Machine-learning estimates, not calculations

monoclinic HfO2 (space group P21/c), C on O's site next to interstitial Co by surrogate hybrid DFT (HSE06) (remark: shallow levels aren't counted) → (3+/1+) transition level above the valence band 2.43 eV
diamond cubic Si, complex of a Pd substitutional and the Mn interstitial (Pd_{Si}–Mn_{i}) by estimated hybrid DFT (HSE06) (remark: shallow levels aren't counted) → (1+/0) donor level above the valence band 0.69 eV
alpha-quartz SiO2 (space group P3221), complex of substitutional Be on the Si site and the F interstitial (Be_{Si}–F_{i}) by surrogate hybrid DFT (HSE06) (remark: shallow levels aren't counted) → (0/1-) acceptor level above the valence band 1.62 eV
monoclinic Ga2O3, complex of substitutional S on the O site and the Mn interstitial (S_{O}–Mn_{i}) by ML-hybrid DFT (HSE06) (remark: shallow levels aren't counted) → (5+/3+) transition level above the valence band 0.98 eV
zinc-blende GaAs (space group F-43m), Ga on As's site next to interstitial F by ML-hybrid DFT (HSE06) (remark: shallow levels aren't counted) → (0/1-) acceptor level above the valence band 0.39 eV
4H-SiC (space group P63mc), complex of substitutional Au on the Si site and substitutional Ge on the Si site (Au_{Si}–Ge_{Si}) by ML-hybrid DFT (HSE06) (remark: shallow levels aren't counted) → (0/1-) acceptor level above the valence band 0.86 eV